Surrogate-model predictions

When K2PtS2(011) covered by WN(10-12) is calculated with surrogate r2SCAN+rVV10 (remark: this method failed a lab check: work of separation), the ideal work of separation is 1.71 J/m2.
We ran surrogate r2SCAN+rVV10 on MoP(0001) covered by MoN(11-20) and found that its ideal work of separation is 4.89 J/m2.
We ran surrogate r2SCAN+rVV10 on Mg2NF(001) covered by AuSn4(010) (remark: this method failed a lab check: work of separation) and found that its ideal work of separation is 0.73 J/m2.
We ran surrogate r2SCAN+rVV10 on Cr2O3(0001) covered by Tm2O2S(0001) and found that its ideal work of separation is 1.2 J/m2.
We ran surrogate r2SCAN+rVV10 on Hf(10-10) covered by TiAl(001) and found that its ideal work of separation is 3.95 J/m2.
We ran surrogate r2SCAN+rVV10 on NbRh3(111) covered by LaRh(010) and found that its ideal work of separation is 2.91 J/m2.
We ran surrogate r2SCAN+rVV10 on AgSbF6(110) covered by TaGe2(10-10) (remark: this method failed a lab check: work of separation) and found that its ideal work of separation is 2.72 J/m2.
We ran surrogate r2SCAN+rVV10 on SbI3(01-12) covered by Ti2GaC(0001) (remark: this method failed a lab check: work of separation) and found that its ideal work of separation is 2.75 J/m2.
When ScTaO4(010) covered by Sr3SiO(010) is calculated with surrogate r2SCAN+rVV10, the ideal work of separation is 1.36 J/m2.
When I4/m Ti5Se4(110) on R-3m CsICl2(12-32) is calculated with surrogate r2SCAN+rVV10 (remark: this method failed a lab check: work of separation), the ideal work of separation is 1.34 J/m2.
We ran surrogate r2SCAN+rVV10 on CdSiAs2(101) covered by Mg(10-11) (remark: this method failed a lab check: work of separation) and found that its ideal work of separation is 1.01 J/m2.
When Pm-3m VRh3(100) on Fm-3m GdSb(100) is calculated with surrogate r2SCAN+rVV10, the ideal work of separation is 3.18 J/m2.